NbOF₃ [No. 63], Ti at the Nb position
functional: ML-r²SCAN+rVV10 with HSE06 band edges
remark: further charges may be stable
transition level ε(0/-1) measured from the VBM: 1.6 eV

C₆At₁₆Zn₄Cu₂N₂ [No. 14]
functional: ML-r²SCAN+rVV10
remark: without LO-TO splitting
highest-frequency Γ mode without LO–TO splitting: 1681 1/cm

glassy Zr–Zn–In–O (24.8 at.% Zr, 10 at.% Zn, 2.2 at.% In and 63 at.% O)
functional: ML-r²SCAN+rVV10
remark: a learned potential made the glass
ΔE_form: -3.1 eV per atom

Ge/In₀.₀₆₂₅Al₀.₉₃₇₅As₀.₂₅P₀.₇₅ heterojunction on a (001) GaP substrate
functional: ML-HSE06+SOC
remark: this method failed a lab check
valence band offset ΔEv (positive if lower in In₀.₀₆₂₅Al₀.₉₃₇₅As₀.₂₅P₀.₇₅): 1.6 eV

glassy YH (atomic ratio Y:H = 43:57, ρ = 2.086 g/cm³)
functional: ML-r²SCAN+rVV10
remark: a learned potential made the glass
ΔE_form: -0.8 eV per atom

Zr₂Al₃ [No. 164], diffusion of interstitial Al, path: the easiest
functional: ML-r²SCAN on a learned potential's paths
migration energy: 0.7 eV

P3̄m1 Ta₂C (101̄0)/Pm3̄m Ca₃PN (110) stack
functional: ML-r²SCAN+rVV10
remark: this method failed a lab check
W_sep: 2.4 J/m^2

Zn₄Te₃Se [No. 29]
functional: ML-r²SCAN+rVV10
effective hole mass: 0.6 m₀

C₃H₅BiO₂SeZn [No. 19]
functional: ML-r²SCAN and r²SCAN+rVV10
low-frequency dielectric constant: 7

Ba₅Ge₂N₆ [No. 15], Tc at the Ge position
functional: an ML model of the study of a defect (r²SCAN, against HSE06's band edges)
remark: further charges may be stable
defect formation energy at mid-gap under the most favorable growth conditions: 0.2 eV

amorphous Si80Zn17Ca3 oxide
functional: ML-r²SCAN with HSE06's shift
remark: a learned potential made the glass; this method failed a lab check
predicted Eg (Tauc): 5.4 eV

AgCd₂FeTe₄ [No. 121], Mg at the Fe position
functional: ML-r²SCAN+rVV10 with HSE06 band edges
remark: further charges may be stable
transition level ε(0/-1) measured from the VBM: 0.1 eV

ZnB12H12 [P-1]
functional: ML-r²SCAN+rVV10
predicted energy gap: 4.6 eV

Al₃HfSbAs₂ [No. 31]
functional: ML-r²SCAN+rVV10
modulus of rigidity (G): 45 GPa

Ra5CaO6 [C2/m], Ra migration by the interstitial mechanism, charge: 2, path: the easiest
functional: ML-r²SCAN on a learned potential's paths
migration energy: 0.5 eV

Pnnm PtGe₂ (101) on I4̄2m Cu₂ZnSiTe₄ (001)
functional: ML-r²SCAN+rVV10 with HSE06 band edges
remark: this method failed a lab check
Schottky barrier height for electrons: 0.4 eV